Surrogate-model predictions

estimated HSE06 predicts that Ag on the C site adjacent to vanadium on the Si site in 4H-carborundum has a binding energy for neutral defects (isolated defects minus complex) of 1.9 eV.